Values estimated by a neural network for known or invented materials

crystal, symmetry, theory, conduction spin splitting [meV]
Zr8PoO8Se7, "R3, no. 146", ML-r2SCAN + spin-orbit coupling, 1
Fr3TaF8, P-1, ML-r2SCAN + spin-orbit coupling, 0
KTlSe2O8, "P1, no. 1", ML-r2SCAN + spin-orbit coupling, 0
SnScRbBr6, "P312, no. 149", ML-r2SCAN + spin-orbit coupling, 44
PaCa2K3S6, "C2/m, no. 12", ML-r2SCAN + spin-orbit coupling, 0
Rb30Bi7SbAu15Se7, "Amm2, no. 38", ML-r2SCAN + spin-orbit coupling, 8
Ag2LiF3, "Pmmn, no. 59", ML-r2SCAN + spin-orbit coupling, 0
CsPSeS2, "Immm, no. 71", ML-r2SCAN + spin-orbit coupling, 0
AuTlF6, "P41212, no. 92", ML-r2SCAN + spin-orbit coupling, 0
K5Cs2AsBr4, "P21/m, no. 11", ML-r2SCAN + spin-orbit coupling, 0
C6H12Cl4N2O2Sn, "P-1, no. 2", ML-r2SCAN + spin-orbit coupling, 0
Zr2Rb5Fr14H7O7F20, "P21/c, no. 14", ML-r2SCAN + spin-orbit coupling, 0
LiBaO2Cl, "Cmcm, no. 63", ML-r2SCAN + spin-orbit coupling, 0
C11H14O3Si2, "P21, no. 4", ML-r2SCAN + spin-orbit coupling, 0
Y3DyCl12, "P3m1, no. 156", ML-r2SCAN + spin-orbit coupling, 0
HgCu2SiTe3Se, "Cm, no. 8", ML-r2SCAN + spin-orbit coupling, 32
UC10O2Ti2H10Cl4, P-1, ML-r2SCAN + spin-orbit coupling, 0
TaLiNa2O4, "I-4, no. 82", ML-r2SCAN + spin-orbit coupling, 0
Cs3VO2(TeO4)2, P2/c, ML-r2SCAN + spin-orbit coupling, 0
C10H8AgClN2, "C2/c, no. 15", ML-r2SCAN + spin-orbit coupling, 0
Rb2SeO3, P-3m1, ML-r2SCAN + spin-orbit coupling, 0
InRh2Nb2Sb, "I-42d, no. 122", ML-r2SCAN + spin-orbit coupling, 0
KSb2F11, "Imma, no. 74", ML-r2SCAN + spin-orbit coupling, 0
BaRaSr2Ca4Sb4O2, P21, ML-r2SCAN + spin-orbit coupling, 0
P26H26S2, "P-1, no. 2", ML-r2SCAN + spin-orbit coupling, 0
Ag5Li5K3Cs2Br15, "P-1, no. 2", ML-r2SCAN + spin-orbit coupling, 0
Be3Zn2O5, "Cmc21, no. 36", ML-r2SCAN + spin-orbit coupling, 0
AgBaSbSe3, "P21/m, no. 11", ML-r2SCAN + spin-orbit coupling, 0
CsNa2GaS3, Pmmn, ML-r2SCAN + spin-orbit coupling, 0
Ta2Ca2O7, "P-1, no. 2", ML-r2SCAN + spin-orbit coupling, 0
Mg3Ca3As2P2, "Pmmn, no. 59", ML-r2SCAN + spin-orbit coupling, 0
ScLiCs2Sb2, "Ibam, no. 72", ML-r2SCAN + spin-orbit coupling, 0